Crystal, Space group, Case, Functional, Remark, (0/+1) defect level above the top of the valence band [eV]
monoclinic Al2CdSe2S2, C2, missing sulfur atom (VS), ML-r2SCAN with HSE06 band edges, further charges may be stable, 1.41
triclinic HfSi2Sn3Au6S15, P-1, missing silicon atom (VSi), ML-r2SCAN+rVV10 with HSE06 band edges, further charges may be stable, 0.39
triclinic NaSrAs3O9·3H2O, P-1, substitutional barium impurity at the hydrogen site (BaH), ML-r2SCAN with HSE06 band edges, further charges may be stable, 3.64
monoclinic Zn2MgTe3, Cc, substitutional promethium impurity at the zinc site (PmZn), ML-DFT-HSE06, further charges may be stable; 4f levels left out, 2.26
orthorhombic scandium niobate, Pnc2, substitutional iodine impurity at the oxygen site (IO), ML-DFT-HSE06, further charges may be stable, 4.05
orthorhombic germanium dioxide, Pbcn, substitutional fluorine impurity at the oxygen site (FO), ML-DFT-HSE06, further charges may be stable, 3.99
rhombohedral WMgSiN4, R3, silicon self-interstitial (Si_i), ML-DFT-HSE06, further charges may be stable, 3.21
tetragonal Zn3SeS2, I-4m2, zinc self-interstitial (Zn_i), ML-r2SCAN with HSE06 band edges, further charges may be stable, 2.29
orthorhombic Na2KBO3, Pmmn, substitutional nitrogen impurity at the oxygen site (NO), ML-r2SCAN with HSE06 band edges, further charges may be stable, 0.01
Cd2TiO4, P4322, F on O's site, ML-r2SCAN with HSE06 band edges, further charges may be stable, 3.22
cubic beryllium sulfide, F-43m, substitutional copper impurity at the beryllium site (CuBe), ML-r2SCAN with HSE06 band edges, further charges may be stable, 0.38
monoclinic ZnC4O4·2H2O, C2/c, substitutional nickel impurity at the hydrogen site (NiH), ML-DFT-HSE06, further charges may be stable, 1.97
cubic Sc3YO6, Ia-3, oxygen self-interstitial (O_i), ML-r2SCAN with HSE06 band edges, further charges may be stable, 0.82
trigonal Bi2Ca2Se5, P-3m1, substitutional promethium impurity at the calcium site (PmCa), ML-r2SCAN+rVV10 with HSE06 band edges, further charges may be stable; 4f levels left out, 1.43
trigonal Zn2TeSe, P3m1, substitutional plutonium impurity at the zinc site (PuZn), ML-r2SCAN+rVV10 with HSE06 band edges, further charges may be stable, 0.57
TlEuMo2O8, P4/nnc, Tl vacancy, ML-r2SCAN with HSE06 band edges, further charges may be stable, 0.62
monoclinic ZnBa2Ge2O7, C2/c, substitutional cobalt impurity at the zinc site (CoZn), ML-DFT-HSE06, further charges may be stable, 1.86
BiCl3, P-31m, Zr on Bi's site, ML-r2SCAN+rVV10 with HSE06 band edges, further charges may be stable, 3.11
tetragonal AlInAg2Se4, I-4, substitutional silicon impurity at the aluminum site (SiAl), ML-DFT-HSE06, further charges may be stable, 1.60
ZnWO3F2, Cmcm, As on Zn's site, ML-r2SCAN with HSE06 band edges, further charges may be stable, 4.29
tetragonal Be4As2O, I4/mmm, substitutional lanthanum impurity at the beryllium site (LaBe), ML-DFT-HSE06, further charges may be stable, 1.53
monoclinic Cd3TeSe2, Cc, tellurium self-interstitial (Te_i), ML-r2SCAN with HSE06 band edges, further charges may be stable, 0.48
kesterite SnBeCu2Se4, -, substitutional aluminum impurity at the beryllium site (AlBe), ML-r2SCAN with HSE06 band edges, further charges may be stable, 1.19
PtS, P42/mmc, Cl on S's site, ML-r2SCAN with HSE06 band edges, further charges may be stable, 1.60
hexagonal iron telluride, P63mc, missing tellurium atom (VTe), ML-r2SCAN with HSE06 band edges, further charges may be stable, 0.46
rhombohedral AlGaF6, R-3, substitutional silicon impurity at the gallium site (SiGa), ML-r2SCAN with HSE06 band edges, further charges may be stable, 7.49
monoclinic ScGeBO5, P21/c, substitutional silicon impurity at the boron site (SiB), ML-DD-RSH-CAM, further charges may be stable, 6.53
Sr3Fe2N4, Pnna, C on N's site, ML-r2SCAN with HSE06 band edges, further charges may be stable, 0.46
tetragonal Zn4Te3Se, P-4m2, zinc self-interstitial (Zn_i), ML-r2SCAN with HSE06 band edges, further charges may be stable, 1.38
P, Cmce, interstitial Cu, ML-r2SCAN+rVV10 with HSE06 band edges, further charges may be stable, 0.30
rhombohedral SnCoGaO3, R-3m, oxygen self-interstitial (O_i), ML-DFT-HSE06, further charges may be stable, 0.47
monoclinic AlTa2LuY2O11, P21/c, missing oxygen atom (VO), ML-DD-RSH-CAM, further charges may be stable, 5.19